Estimated by a model fitted to DFT

estimated HSE06 gives substitutional W on the Al site with Zr at a site normally held by Al as its nearest neighbour in α-Al2O3 (remark: shallow levels aren't counted) a thermodynamic charge transition level (0/-1) from the valence band of 6.29 eV. ML-predicted HSE06 predicts that a C atom occupying a Hf site paired with Si at a Hf site in HfO2 (space group Pca21) has a defect-pair binding energy for C_Hf(-2) + Si_Hf(0) → C_Hf–Si_Hf(-2) of 1.2 eV. ML-estimated HSE06 predicts that a complex of substitutional Mg on the Zr sublattice and a vacancy on the O site in HfZrO4 (space group Pc) (an ordered alloy) has a binding energy for Mg_Zr(-2) + v_O(+2) → Mg_Zr–v_O(0) of 1.44 eV. ML-HSE06 predicts that Se occupying one N site and the N monovacancy side by side in wurtzite GaN has a binding energy (positive if they attract) (Se_N(+1) + v_N(-1) → Se_N–v_N(0)) of 1.22 eV.